Estimates, from a fitted model

For Ba2NpBr9, the room-temperature ML-estimated atomic volume is 32.3 Å³.

Chapter 3 focuses on Ca3U2Zn9Mo2O22, with an ML-estimated energy of formation of -2.5 eV atom⁻¹.